Learned estimates of DFT results for real and hypothetical materials

ML-r2SCAN with HSE06 band edges gives Mg vacancy in Mg2Al2Po5 in P-3m1 (remark: further charges may be stable) a (0/-) acceptor level above the valence band of 0.11 eV.
ML-r2SCAN+rVV10 with HSE06 band edges predicts that P on S's site in Rb2CuAuS2 in P212121 (remark: further charges may be stable) has a (0/-) acceptor level above the valence band of 1.47 eV.
ML-r2SCAN with HSE06 band edges gives a Na atom occupying a Zn lattice site in Zn2VN3 in Cmc2_1 (remark: further charges may be stable) a (0/-) acceptor level above the valence band of 0.17 eV.
ML-HSE gives Cl on O's site in Ca3TeO6 in P21/c (remark: further charges may be stable) a (0/-) acceptor level above the valence band of 4.07 eV.
ML-r2SCAN with HSE06 band edges predicts that a native Sn interstitial in Ca2Sn in Pnma (remark: further charges may be stable) has a (0/-) acceptor level above the valence band of 0.23 eV.
ML-r2SCAN with HSE06 band edges predicts that an Al atom occupying a Zn lattice site in ordoñezite (ZnSb2O6) (remark: further charges may be stable) has a (0/-) acceptor level above the valence band of 3.18 eV.
ML-HSE gives F on O's site in Au2O(SeO3)2 in Pba2 (remark: further charges may be stable) a (0/-) acceptor level above the valence band of 2.42 eV.
ML-HSE predicts that a vacancy on the S sublattice in SrAl2S4 in Fddd (remark: further charges may be stable) has a (0/-) acceptor level above the valence band of 4.29 eV.
ML-DD-RSH-CAM gives a P-on-Al antisite in Al2AsP in R3m (remark: further charges may be stable) a (0/-) acceptor level above the valence band of 2.28 eV.
ML-HSE gives P on Cr's site in CrO3 in Ama2 (remark: further charges may be stable) a (0/-) acceptor level above the valence band of 2.31 eV.
ML-r2SCAN+rVV10 with HSE06 band edges gives Ta vacancy in Cs2CuTaSe4 in Fddd (remark: further charges may be stable) a (0/-) acceptor level above the valence band of 1.38 eV.
ML-DD-RSH-CAM predicts that a Pt atom occupying a Zn lattice site in Zn4V2O9 in P2_1 (remark: further charges may be stable) has a (0/-) acceptor level above the valence band of 4.52 eV.
ML-r2SCAN+rVV10 with HSE06 band edges predicts that a vacancy on the S sublattice in C18H6F6S2O4 in P31m (remark: further charges may be stable) has a (0/-) acceptor level above the valence band of 3.30 eV.
ML-r2SCAN with HSE06 band edges gives a Li atom occupying a Mg lattice site in Mg2ZnO3 in P-3m1 (remark: further charges may be stable) a (0/-) acceptor level above the valence band of 0.92 eV.
ML-HSE predicts that a substitutional Nb atom in P in Cmce (remark: further charges may be stable) has a (0/-) acceptor level above the valence band of 0.31 eV.
ML-r2SCAN with HSE06 band edges predicts that a native O interstitial in AgScO2 in P6_3/mmc (remark: further charges may be stable) has a (0/-) acceptor level above the valence band of 1.78 eV.
ML-r2SCAN+rVV10 with HSE06 band edges gives Na on Te's site in La2Y2Te3As2 in I-4 (remark: further charges may be stable) a (0/-) acceptor level above the valence band of 0.78 eV.
ML-HSE predicts that a N atom occupying a S lattice site in AgScP2S6 in P-31c (remark: further charges may be stable) has a (0/-) acceptor level above the valence band of 0.59 eV.
ML-r2SCAN with HSE06 band edges predicts that a Ga atom occupying a Si lattice site in Cu2MgSiS4 in Pmn2_1 (remark: further charges may be stable) has a (0/-) acceptor level above the valence band of 0.23 eV.
ML-HSE predicts that a native Sb interstitial in K6In4Sb5As in I4_1md (remark: further charges may be stable) has a (0/-) acceptor level above the valence band of 0.62 eV.
ML-DD-RSH-CAM gives an Ir atom occupying a Be lattice site in beta-BeO (remark: further charges may be stable) a (0/-) acceptor level above the valence band of 8.03 eV.
ML-r2SCAN with HSE06 band edges gives a vacancy on the Ho sublattice in CuCd2HoS4 in I-42m (remark: further charges may be stable; 4f levels left out) a (0/-) acceptor level above the valence band of 0.63 eV.
ML-DD-RSH-CAM gives a N atom occupying an O lattice site in Ba2MgSi2O7 in C2/c (remark: further charges may be stable) a (0/-) acceptor level above the valence band of 3.97 eV.
ML-HSE gives a N atom occupying an As lattice site in Sr3Al2As4 in C2/c (remark: further charges may be stable) a (0/-) acceptor level above the valence band of 1.73 eV.